Properties predicted by machine learning for possibly hypothetical materials (not simulated directly)

Mo(110) on Ta-ended TaB2(0001) (aluminium diboride structure) / ML-r²SCAN+rVV10 (remark: this method failed a lab check) / interfacial work of separation 5.82 J/m^2
a-B-Ta-O (cation ratio B:Ta = 78:22) / ML-r²SCAN+rVV10 (remark: a learned potential made the glass) / ΔE_f -2.64 eV per atom
Be8SiC5 [I-4m2], (1110) surface / ML-DFT (r2SCAN) / ionization potential 4.05 eV
Cs4Hf5I2Np2O14 [P4/nmm, tetragonal] / ML-DFT (r2SCAN) / B_0 68 GPa
PtSn4/Ge(111) interface / ML-DFT (r2SCAN) / interface energy per unit area 0.55 J/m^2
monolayer GaS on NbC(100) / ML-r²SCAN+rVV10 with HSE06 band edges (remark: this method failed a lab check) / Φ_Bn 0.29 eV
amorphous Si51Zn28Zr14In7 oxide / ML-r²SCAN+rVV10 (remark: a learned potential made the glass) / material density 3.75 g cm⁻³
Cr(110) on TaB(101) (CrB structure) / ML-r²SCAN+rVV10 (remark: this method failed a lab check) / interfacial work of separation 4.33 J/m^2
ZnP2F12 [P-1], (100) surface, from the bulk band edges / ML-r²SCAN+rVV10 / ionization potential 10.85 eV
NiS(10-11) on top of ScTaO4(010) / ML-r²SCAN+rVV10 with HSE06 band edges (remark: this method failed a lab check) / Φ_Bn 2.52 eV
VNi2Ga/Ga2AsSb(001) interface / ML-r²SCAN with HSE06 band edges (remark: this method failed a lab check) / Φ_Bn 0.03 eV
BaPb3Br4Cl4 [P21] / ML-r²SCAN+rVV10 / m_e* 0.79 m_0
O6SbScTi [P-31c, trigonal] / ML-DFT (r2SCAN) / m_e* 1.57 m_0
CCr2GeTh [Cmcm, orthorhombic] / ML-DFT (r2SCAN) / E_f -0.38 eV per atom
Be7InSn6Te7As9 [P-1] / ML-r²SCAN+rVV10 / shear modulus 32.0 GPa
ordered Ga0.25In0.75P [P-43m, cubic] / ML-r²SCAN+rVV10 / orientation-averaged linear expansion coefficient α(300 K) 4.9 ×10⁻⁶ K⁻¹
junction between InAlAs (In fraction 0.5) and InAsP (P fraction 0.875) on a (001) In0.0625Al0.375Ga0.5625As substrate / ML-HSE06 with spin–orbit coupling (remark: this method failed a lab check) / valence-band edge of In0.5Al0.5As above that of InAs0.125P0.875 0.09 eV
film of La(001) on TaN-terminated Ta2N(10−11) / ML-r²SCAN+rVV10 (remark: this method failed a lab check) / interfacial work of separation 2.57 J/m^2
junction between β-AlIn0.25Ga0.75O3 and β-Al0.25In0.5Ga1.25O3 on a (001) β-Al0.25Ga1.75O3 substrate / an ML model of a dielectric-dependent hybrid with spin–orbit coupling (remark: this method failed a lab check) / conduction-band edge of β-Al0.25In0.5Ga1.25O3 above that of β-AlIn0.25Ga0.75O3 -0.76 eV
film of Ir(111) on SrF2(111) / ML-r²SCAN+rVV10 with HSE06 band edges / Φ_Bn 4.30 eV
amorphous Al22Se8S70 / ML-r²SCAN+D3 (remark: a learned potential made the glass) / predicted E_g (without band tails) 1.95 eV
La0.7Lu0.3O1.09N0.27/4H-SiC heterojunction / ML-r²SCAN with hybrid band edges (remark: a learned potential made the glass; this method failed a lab check) / conduction-band offset ΔE_c (La0.7Lu0.3O1.09N0.27 relative to 4H-SiC) -0.17 eV
a-Se-As-Ge (23 at.% As and 8 at.% Ge, balance Se) / ML-r²SCAN+rVV10 (remark: a learned potential made the glass) / Young's modulus 13.7 GPa
F10NSb [P4/n, tetragonal], S(F) defect / ML-r²SCAN with HSE06 band edges (remark: further charges may be stable) / (0/+) donor level above the valence band 2.95 eV